Machine-learning estimates, not calculations

P63/mmc C(0001) on I41md TaP(101) | ML-predicted r2SCAN+rVV10 | interfacial work of separation 0.38 J/m^2
cubic ZrMo<sub>2</sub>(100) on a tetragonal Ga<sub>2</sub>AsP(112) [zincblende (110)] substrate | ML-predicted r2SCAN+rVV10 (remark: this method failed a lab check: work of separation) | interfacial work of separation 3.45 J/m^2